Properties predicted by machine learning for real and hypothetical materials (not simulated directly):

Q: What does ML-r²SCAN give for Sc3RuC4 deposited on GaN(10-10)?
A: The interfacial energy is 0.67 J m-2.

Task: estimate the ML-r²SCAN with HSE06 band edges result for LaZn5 deposited on Si(111) (remark: this method failed a lab check).
Answer: ΦBn 0.41 eV

Q: What does ML-r²SCAN+rVV10 give for Sb(0001) on LaGaO3(010) (orthorhombic perovskite structure) (remark: this method failed a lab check)?
A: The separation work is 1.15 J m-2.

Task: estimate the ML-HSE06 result for Lu2HgSiO6 (space group P42/nnm).
Answer: optical permittivity ε_opt 3.87

Task: estimate the ML-r²SCAN result for CaNi47Cu16 (space group I4/mmm).
Answer: ωp 4.40 eV

Task: estimate the ML-r²SCAN with hybrid band edges result for the GaN–a-Ta0.5Sr0.5O1.5N0.17 interface (remark: a learned potential made the glass; this method failed a lab check).
Answer: electron injection barrier 1.78 eV

Q: What does ML-r²SCAN give for the (10-11) face of LaPd2Al3 (space group P6/mmm)?
A: The work function φ is 3.95 eV.

Task: estimate the ML-r²SCAN result for Y2PdAl6 (space group P-3m1).
Answer: ωp 3.97 eV